Estimates from a network trained on simulations for possibly hypothetical materials (not first-principles results):

Calculations on the (10-1) surface of InS2Se in P21/m with ML-r2SCAN+rVV10 yield a WF of 5.4 eV.

With ML-r2SCAN with HSE06's shift, we obtain for glassy Hf0.59La0.18Ba0.14Y0.09O1.73 (remark: a learned potential made the glass; this method failed a lab check) an estimated E_Tauc of 5.5 eV.

Calculations on the Y3Pt–Al2O3 interface with ML-DFT-r2SCAN (remark: a learned potential made the glass) yield an unrelaxed work of adhesion of 3.5 J/m2.

Calculations on cubic AlAs (110) with a Mn5Si3-type Ti5Si3 (10-11) overlayer with ML-r2SCAN+rVV10 (remark: this method failed a lab check) yield a separation work of 2.2 J/m2.

With ML-HSE06 with spin-orbit coupling, we obtain for triclinic Sr3HgPb11Se12S3 in P1 an estimated band gap Eg of 0.9 eV.

Calculations on crystalline MoNb on amorphous HfO2 with 7 O/nm² between them with ML-DFT-r2SCAN (remark: a learned potential made the glass; this method failed a lab check) yield an effective work function of the metal on the dielectric of 4.3 eV.

Calculations on glassy Te0.65As0.23Si0.12 with ML-DFT-HSE06 (remark: a learned potential made the glass) yield an estimated electronic gap not counting tail states of 1.4 eV.

With ML-r2SCAN and r2SCAN+rVV10, we obtain for NaLaS2 in R-3m an ε∞ of 4.8.